Output of a DFT surrogate for possibly hypothetical materials:

| compound | space group | case | theory | remark | result |
|---|---|---|---|---|---|
| monolayer PdS2 on RuAl(110) | - | - | ML-r2SCAN+rVV10 with HSE06 band edges | this method failed a lab check | φ<sub>Bn</sub> 0.83 eV |
| VIr<sub>3</sub> on a 3C-SiC(100) substrate | - | - | ML-r2SCAN with HSE06 band edges | this method failed a lab check | φ<sub>Bn</sub> 0.76 eV |
| Pd on an AlGaN<sub>2</sub>(0001) substrate | - | - | ML-r2SCAN with HSE06 band edges | this method failed a lab check | φ<sub>Bn</sub> 2.26 eV |
| a-SiO<sub>2</sub> covered by Cr<sub>3</sub>Co | - | - | ML-DFT-r2SCAN | a learned potential made the glass | unrelaxed work of separation 1.49 J m⁻² |
| non-crystalline Ge<sub>31</sub>Te<sub>4</sub>Se<sub>65</sub> (at.%) | - | - | ML-DFT-r2SCAN | a learned potential made the glass | ε(0) 8.4 |
| BaPbCr<sub>2</sub>V<sub>6</sub>O<sub>23</sub> | P3, no. 143 | - | ML-DFT-HSE06 | - | predicted E<sub>g</sub> 2.84 eV |
| interface of AlSb with Ga<sub>0.6875</sub>In<sub>0.3125</sub>Sb (substrate: GaAs(001)) | - | - | ML-HSE06+SOC | this method failed a lab check | valence band offset ΔE<sub>v</sub> (positive if lower in In<sub>0.3125</sub>Ga<sub>0.6875</sub>Sb) -0.57 eV |
| amorphous Ti62Si20Nb18 oxide | - | - | ML-r2SCAN with HSE06's shift | a learned potential made the glass; this method failed a lab check | predicted Tauc optical gap 4.18 eV |
| Mo<sub>5</sub>Bi<sub>2</sub>O<sub>18</sub> | C2, no. 5 | fluorine on the oxygen site | ML-r2SCAN with HSE06 band edges | further charges may be stable | (0/1+) defect level above the top of the valence band 2.96 eV |
| Lu<sub>2</sub>BaSi<sub>3</sub>O<sub>10</sub> | P2<sub>1</sub>/m, no. 11 | - | ML-DFT-r2SCAN | - | heat of formation -3.43 eV per atom |
| interface of CaSnO<sub>3</sub> with LaSc<sub>0.5</sub>Al<sub>0.5</sub>O<sub>3</sub> (substrate: Ba<sub>0.5</sub>Pb<sub>0.5</sub>TiO<sub>3</sub>(001)) | - | - | an ML model of a dielectric-dependent hybrid+SOC | this method failed a lab check | valence band offset ΔE<sub>v</sub> (positive if lower in LaAl<sub>0.5</sub>Sc<sub>0.5</sub>O<sub>3</sub>) -0.79 eV |
| Al<sub>3</sub>Pd<sub>4</sub>La<sub>2</sub> | Cmce, no. 64 | - | ML-DFT-r2SCAN | - | bulk modulus K 103 GPa |
| GeSr (100) | Pm-3m, no. 221 | - | ML-DFT-r2SCAN | - | workfunction 2.57 eV |
| Pd<sub>6</sub>FeCa<sub>9</sub>Br<sub>6</sub> | Cmmm, no. 65 | - | ML-DFT-r2SCAN | - | predicted E<sub>g</sub> 0.00 eV |
| a-Al<sub>2</sub>O<sub>3</sub> covered by crystalline MoWN<sub>2</sub>, with 2 interfacial O atoms per nm² | - | - | ML-DFT-r2SCAN | a learned potential made the glass | unrelaxed work of separation 2.60 J m⁻² |
| amorphous Sb61Ca24Y15 oxide | - | - | ML-r2SCAN+rVV10 | a learned potential made the glass | energy of formation ΔE<sub>f</sub> -2.22 eV per atom |
| In0.625Al0.3125Ga0.0625As/In0.25Al0.75As0.4375Sb0.5625 on GaSb(001) | - | - | ML-HSE06+SOC | this method failed a lab check | conduction band offset ΔE<sub>c</sub> (positive if lower in In<sub>0.625</sub>Al<sub>0.3125</sub>Ga<sub>0.0625</sub>As) 0.85 eV |
| rhombohedral barium hexafluorostannate (01-12) grown on tetragonal AlInAs2(001) [zincblende (100)] | - | - | ML-r2SCAN+rVV10 with HSE06 band edges | - | valence band offset ΔE<sub>v</sub> (positive if lower in AlInAs<sub>2</sub>) -6.52 eV |
| I4/mmm MoSi2(001) on Pnma AlO2H(100) | - | - | ML-r2SCAN+rVV10 with HSE06 band edges | this method failed a lab check | φ<sub>Bn</sub> 3.52 eV |
| SiO<sub>2</sub>/HfO<sub>2</sub> (amorphous, oxide dipole layer with Ce/Dy = 75/25) | - | - | ML-DFT-r2SCAN | a learned potential made the glass; this method failed a lab check; the HfO2 is largely crystalline | gate threshold voltage shift -0.458 V |
| interface of In<sub>0.4375</sub>Ga<sub>0.5625</sub>As<sub>0.8125</sub>P<sub>0.1875</sub> with MgS (substrate: AlAs<sub>0.75</sub>P<sub>0.25</sub>(001)) | - | - | ML-HSE06+SOC | this method failed a lab check | valence band offset ΔE<sub>v</sub> (positive if lower in MgS) 2.54 eV |
| Sb<sub>2</sub>Te<sub>3</sub> monolayer contacted by Cu<sub>3</sub>Au(111) | - | - | ML-r2SCAN+rVV10 with HSE06 band edges | this method failed a lab check | φ<sub>Bn</sub> -0.26 eV |
| NiAl(110) coating on orthorhombic perovskite-structured LaScO<sub>3</sub>(010) | - | - | ML-r2SCAN+rVV10 with HSE06 band edges | - | φ<sub>Bn</sub> 2.77 eV |
| CdCu<sub>2</sub>SiS<sub>4</sub> | I-42m, no. 121 | - | ML-r2SCAN+rVV10 | - | hole effective mass m<sub>h</sub>* 1.11 m₀ |